ML estimates for known or invented materials (not first-principles results)

C6O3N6 in P212121, at 300 K / ML-r2SCAN+U / phonon frequency below which 90% of the heat is carried: 199 1/cm
monoclinic Ca4Zr4O11 in #6, at T = 300 K / ML-r2SCAN / phonon frequency below which 90% of the heat is carried: 261 1/cm
rhombohedral TeGeS3 in #148, at T = 300 K / ML-r2SCAN+rVV10 / phonon frequency below which 90% of the heat is carried: 95 1/cm
rhombohedral Be3Al2C3 in #160, at T = 300 K / ML-r2SCAN / phonon frequency below which 90% of the heat is carried: 404 1/cm
rhombohedral AuVO4 in #148, at T = 300 K / ML-r2SCAN / phonon frequency below which 90% of the heat is carried: 164 1/cm
Lu2Sc2Ag6SnS11 in P-1, at 300 K / ML-r2SCAN / phonon frequency below which 90% of the heat is carried: 190 1/cm
monoclinic Sr2MnInO5 in #4, at T = 300 K / ML-r2SCAN+U / phonon frequency below which 90% of the heat is carried: 228 1/cm
La3In3WO12 in P-1, at 300 K / ML-r2SCAN / phonon frequency below which 90% of the heat is carried: 145 1/cm